Estimates for ideal, clean interfaces

Q: What does ML-estimated r2SCAN+rVV10 give for Co(0001)/Ta-ended Ta2B(001) (remark: this method has passed no lab check, and failed one on pairs that react)?
A: The separation work is 5.1 J/m2.

Q: What does ML-estimated r2SCAN+rVV10 give for C2/m TaSb2(20-1) on P63/mmc Ti2AlN(10-10)?
A: The ideal work of separation (W_sep) is 1.4 J/m2.

Q: What does ML-estimated r2SCAN+rVV10 give for Im-3m Ta(110) on I-4 Cu2ZnSnS4(100) (remark: this method failed a lab check: work of separation)?
A: The ideal work of separation (W_sep) is 3 J/m2.

Q: What does ML-estimated r2SCAN+rVV10 give for cubic ScSb(100)/orthorhombic HfGe2(001)?
A: The ideal work of separation (W_sep) is 1.3 J/m2.

Task: estimate the ML-estimated r2SCAN+rVV10 result for cubic K3OI(110)/cubic TiCoSb(110).
Answer: ideal work of separation (W_sep) 0.5 J/m2

Q: What does ML-estimated r2SCAN+rVV10 give for tetragonal TaRu(101)/cubic PdSb2(100)?
A: The ideal work of separation (W_sep) is 2.6 J/m2.

Q: What does ML-estimated r2SCAN+rVV10 give for Ca(001)/B-ended Mo2B(001) (remark: this method has passed no lab check, and failed one on pairs that react)?
A: The separation work is 2.5 J/m2.

Q: What does ML-estimated r2SCAN+rVV10 give for Cu(001)/LiYF4(112) (remark: this method failed a lab check: a work of adhesion's change between two substrates)?
A: The separation work is 0.5 J/m2.

Task: estimate the ML-estimated r2SCAN+rVV10 result for hexagonal SrP(10-10)/tetragonal K2HgO2(001).
Answer: ideal work of separation (W_sep) 0.5 J/m2

Task: estimate the ML-estimated r2SCAN+rVV10 result for monoclinic Cu6Sn5(001)/tetragonal Zr3Si(100).
Answer: ideal work of separation (W_sep) 3 J/m2

Q: What does ML-estimated r2SCAN+rVV10 give for cubic CuAu3(110)/tetragonal TaO2(100)?
A: The ideal work of separation (W_sep) is 1 J/m2.

Task: estimate the ML-estimated r2SCAN+rVV10 result for tetragonal Pt2Si(101)/cubic ZnS(110) (remark: this method failed a lab check: work of separation).
Answer: ideal work of separation (W_sep) 1.1 J/m2

Q: What does ML-estimated r2SCAN+rVV10 give for trigonal Ge2Sb2Te5(0001)/cubic SrO(100)?
A: The ideal work of separation (W_sep) is 0.4 J/m2.

Task: estimate the ML-estimated r2SCAN+rVV10 result for tetragonal CaMoO4(112)/tetragonal TeO2(110).
Answer: ideal work of separation (W_sep) 0.7 J/m2

Task: estimate the ML-estimated r2SCAN+rVV10 result for tetragonal Ti5Si4(001)/cubic Ni(111).
Answer: ideal work of separation (W_sep) 3.9 J/m2

Task: estimate the ML-estimated r2SCAN+rVV10 result for orthorhombic CaNb2O6(010)/SiO2(110) [I-42d].
Answer: ideal work of separation (W_sep) 2 J/m2